Properties predicted by machine learning for materials that may not exist (not first-principles results)

Calculations on the NiSi2 (111)–ML WSe2 interface with ML-r2SCAN+rVV10 with HSE06 band edges (remark: this method failed a lab check) yield an n-type SBH of 0.94 eV.
With ML-r²SCAN, we obtain for Hf2 Mo1 Nb4 Rh6 Ti5 (P4/mmm) a ΔH_f of -0.56 eV atom⁻¹.
With ML-r²SCAN, we obtain for Ir1 Na1 O4 Rb1 (I-4) a predicted E_gap of 0.63 eV.
Calculations on Ba2 Ga2 Sr1 (P-3m1) with ML-r²SCAN yield an unscreened plasma frequency of 1.91 eV.
With ML-r²SCAN, we obtain for amorphous As79Sc13Ti8 oxide (remark: a learned potential made the glass) an energy of formation of -2.12 eV atom⁻¹.
Calculations on the β-(Al0.625Ga0.375)2O3/β-Al0.5In0.5GaO3 heterojunction, pseudomorphic on β-Ga2O3(001) with an ML model of a dielectric-dependent hybrid with spin–orbit coupling (remark: this method failed a lab check) yield a valence band discontinuity ΔE_v (positive if higher in β-Al1.25Ga0.75O3) of -0.42 eV.
Calculations on C on the P site (C(P)) in La1 P8 (P-1) with ML-r2SCAN with HSE06 band edges (remark: further charges may be stable) yield an acceptor ionization energy (0/-1) of 0.43 eV.
Calculations on the (11-1) surface of BaTi(AsO4)2 (C2/m) with ML-r²SCAN yield an ionization potential (IP) of 7.48 eV.